| Formula | Space group | System | Theory | Remark | Result |
|---|---|---|---|---|---|
| tetragonal AsTeO4Br | P4/n, tetragonal | - | ML-r2SCAN+rVV10 | - | valence-band hole effective mass 1.81 m_e |
| trigonal LaCrP2O8 | P-3, trigonal | - | ML-r2SCAN+U | - | formation energy from the elements -2.91 eV atom⁻¹ |
| trigonal Al2MgC2 | P-3m1, trigonal | (0001) slab, from the bulk band edges | ML-r2SCAN | - | VBM depth below vacuum 3.83 eV |
| cubic ordered Cd0.75Zn0.25O | P-43m, cubic | v(O) | ML-DD-RSH-CAM | further charges may be stable | (0/+1) level relative to the valence band maximum 1.87 eV |
| Pd2AuIn | I4/mmm | - | ML-PBEsol | - | formation energy from the elements -0.44 eV atom⁻¹ |
| trigonal Mg2SrO3 | P-3m1, trigonal | - | ML-r2SCAN | - | Tr(κ_L)/3 of the isotopically pure material at room temperature (BTE, r2SCAN functional) 5.7 W/m·K |
| junction between In0.0625Al0.125Ga0.8125N and In0.25Al0.5Ga0.25N on AlN(0001) | - | - | ML-HSE06 + SOC | this method failed a lab check | barrier height for holes going from In0.0625Al0.125Ga0.8125N to In0.25Al0.5Ga0.25N 0.01 eV |
| rhombohedral SnNp3Rb2CsO14 | R-3m, rhombohedral | - | ML-r2SCAN | - | formation energy from the elements -2.52 eV atom⁻¹ |
| YNb3 | P4/mmm | - | ML-r2SCAN | - | ħω_p 4.95 eV |
| junction between In0.1875Al0.375Ga0.4375N and AlxGa1−xN (x = 0.6875) on In0.125Al0.875N(0001) | - | - | ML-HSE06 + SOC | this method failed a lab check | barrier height for electrons going from In0.1875Al0.375Ga0.4375N to Al0.6875Ga0.3125N 0.99 eV |
| Zr2GaC | R-3m | - | ML-r2SCAN | - | ħω_p 4.09 eV |
| Pm-3m CoGa(110) on P-3m1 BaMg2As2(0001) | - | - | ML-r2SCAN+rVV10 with HSE06 band edges | this method failed a lab check | n-type barrier height 0.48 eV |
| orthorhombic CrAlZnS4 | Imma, orthorhombic | neutral v(Cr), chromium chemical potential at its upper limit | ML-r2SCAN | - | E_form 5.94 eV |
| rhombohedral K2CaC2O6 | R-3m, rhombohedral | Cl(O) | ML-HSE06 | further charges may be stable | (-1/0) level relative to the valence band maximum 3.61 eV |
| glassy VGeTeSe (atomic ratio V:Ge:Te:Se = 16:30:14:40) | - | - | ML-r2SCAN+D3 | a learned potential made the glass | E_form -0.33 eV atom⁻¹ |
| MnSe | P63mc | Mn migration by the interstitial mechanism, charge: 2, path: the easiest | ML-HSE06 on a learned potential's paths | - | barrier height for migration 0.80 eV |